Calculated results with some random noise added

At the approximate HSE06 hybrid DFT level, a B–Te defect pair (B_{Si}–Te_{Si}) in Si-I shows a (1+/0) level relative to the valence band maximum of 1 eV.

At the approximate HSE06 hybrid DFT level, an As–As defect pair (As_{Si}–As_{Si}) in low quartz (SiO2) (remark: the host may rearrange around As_Si–As_Si(0)) shows a pairing energy (positive if bound) for neutral pair from neutral constituents of 1.74 eV.

According to approximate HSE06 hybrid DFT, Sn on Hf's site next to a vacancy of O in monoclinic HfO2 in P21/c has an acceptor ionization energy (0/1−) of 4.63 eV.

According to approximate HSE06 hybrid DFT, migration of the Hf interstitial in rock-salt MgO (doubly positive, unpaired electrons: 2) (remark: If the spin changes on the way, to 0 unpaired electrons, the barrier in r2SCAN could be as low as 0.82 eV; If the spin changes on the way, to 0 unpaired electrons, the barrier in HSE06 could be as low as 0.78 eV) has an E_mig for 3D diffusion of 2.11 eV.